Estimated by a model fitted to DFT

{"compound": "monoclinic Ga2O3", "system": "Zn on Ga's site next to interstitial C", "method": "ML-predicted HSE06", "binding energy at E_F = the conduction band's bottom [eV]": 0.32}
{"compound": "c-Si", "system": "Sb in place of one Si atom beside O replacing a Si atom", "method": "ML-predicted HSE06", "remark": "shallow levels aren't counted", "position of the +1/0 level above the VBM [eV]": 0.77}
{"compound": "c-In2O3", "system": "substitutional Ca on the In sublattice paired with a Zr atom occupying an In site", "method": "ML-estimated HSE06", "binding energy of the pair in charge state 0 [eV]": 0.54}
{"compound": "rock-salt MgO", "system": "interstitial Mn and substitutional Ga on the Mg site on neighbouring sites", "method": "ML-HSE06", "remark": "shallow levels aren't counted", "(+2/+1) level measured from the valence band maximum [eV]": 4.05}